Estimates, from a fitted model

compound | ML-estimated relative permittivity
Ca4BaAu2O8 is 12.8
CsKP2O6 is 6.3
Ba7As4 is 21.4
MnInF5 is 7.2
Ag2S3SeSnSr is 13.0
TaTmTiO6 is 26.2
Y2Cr3O12 is 8.1
FeTeSO6 is 9.4
LiMg0.77Zn0.23PO4 is 7.4
NdPdF5 is 7.1
Ho4HfO8 is 16.6
Ba5Nb2Sb2O15 is 24.0
EuZr6N9 is 42.5
Al2(SeO4)3 [R-3] is 6.4
Sr2CoSi2S7 is 9.5
B3HoMn4O10 is 11.5